{"formula": "SiTe₂(0001) (P-3m1)/InGaO₃(0001) (P6₃/mmc) interface", "xc": "ML-r²SCAN+rVV10 with HSE06 band edges", "remark": "this method failed a lab check", "n-SBH [eV]": 0.41}
{"formula": "RuO₂(100) (P4₂/mnm)/ZnO(10-10) (P6₃mc) interface", "xc": "ML-r²SCAN+rVV10 with HSE06 band edges", "remark": "this method failed a lab check", "n-SBH [eV]": 0.77}
{"formula": "Mg(0001) (P6₃/mmc)/ZnSiAs₂(110) (I-42d) interface", "xc": "ML-r²SCAN+rVV10 with HSE06 band edges", "remark": "this method failed a lab check", "n-SBH [eV]": 0.90}
{"formula": "P41212 Ti5Si4(001) on F-43m SiC(110)", "xc": "ML-r²SCAN+rVV10 with HSE06 band edges", "remark": "this method failed a lab check", "n-SBH [eV]": 0.56}
{"formula": "HfSiS(001) (P4/nmm)/MgTiO₃(0001) (R-3) interface", "xc": "ML-r²SCAN+rVV10 with HSE06 band edges", "remark": "this method failed a lab check", "n-SBH [eV]": 3.35}
{"formula": "Pt(111) (Fm-3m)/TbVO₄(100) (I4₁/amd) interface", "xc": "ML-r²SCAN+rVV10 with HSE06 band edges", "remark": "this method failed a lab check; 4f levels left out", "n-SBH [eV]": 0.98}
{"formula": "Ti(10-10) (P6₃/mmc)/GdNbO₄(110) (C2/c) interface", "xc": "ML-r²SCAN+rVV10 with HSE06 band edges", "remark": "this method failed a lab check; 4f levels left out", "n-SBH [eV]": 0.83}
{"formula": "Im-3m Fe(100) on I4/mmm Ba2ZnN2(001)", "xc": "ML-r²SCAN+rVV10 with HSE06 band edges", "remark": "this method failed a lab check", "n-SBH [eV]": 0.29}
{"formula": "P4/mmm FePt(100) on I-4m2 KGa3(112)", "xc": "ML-r²SCAN+rVV10 with HSE06 band edges", "remark": "this method failed a lab check", "n-SBH [eV]": 0.41}
{"formula": "HfGe₂(010) (Cmcm)/CaAgP(10-10) (P-62m) interface", "xc": "ML-r²SCAN+rVV10 with HSE06 band edges", "remark": "this method failed a lab check", "n-SBH [eV]": 0.00}
{"formula": "Pt(111) (Fm-3m)/BaSrTi₂O₆(110) (I4mm) [perovskite (100)] interface", "xc": "ML-r²SCAN+rVV10 with HSE06 band edges", "remark": "this method failed a lab check", "n-SBH [eV]": 0.70}
{"formula": "P-6m2 TaN(10-11) on Imm2 SrSi6N8(100)", "xc": "ML-r²SCAN+rVV10 with HSE06 band edges", "remark": "this method failed a lab check", "n-SBH [eV]": 1.67}
{"formula": "WSi₂(110) (I4/mmm)/KF(100) (Fm-3m) interface, lattice match 2", "xc": "ML-r²SCAN+rVV10 with HSE06 band edges", "remark": "this method failed a lab check", "n-SBH [eV]": 2.78}
{"formula": "NiAl(110) (Pm-3m)/SiGe(110) (F-43m) interface", "xc": "ML-r²SCAN+rVV10 with HSE06 band edges", "remark": "this method failed a lab check", "n-SBH [eV]": 0.60}
{"formula": "Im-3m Na(100) on P21/c NdS2(100)", "xc": "ML-r²SCAN+rVV10 with HSE06 band edges", "remark": "this method failed a lab check; 4f levels left out", "n-SBH [eV]": -0.54}
{"formula": "Ac(100) (Fm-3m)/Li₂ZrF₆(10-11) (P-31m) interface", "xc": "ML-r²SCAN+rVV10 with HSE06 band edges", "remark": "this method failed a lab check", "n-SBH [eV]": 0.71}